Machine-learning estimates, not calculations

P4/mmm Sr2Nb5O9 (001)/Fm-3m platinum (100) interface
functional: estimated r²SCAN+rVV10
work of separation: 2.4 J/m²

R-3m RbLaSe2(10-14) on F-43m GaP(110)
functional: estimated r²SCAN+rVV10
work of separation: 0.4 J/m²

Fm-3m potassium chloride (100)/P63/mmc barium nickelate (11-20) interface
functional: estimated r²SCAN+rVV10
work of separation: 0.6 J/m²

Fm-3m Fe3Si(110) on Fd-3m LaRh2(100)
functional: estimated r²SCAN+rVV10
work of separation: 3.3 J/m²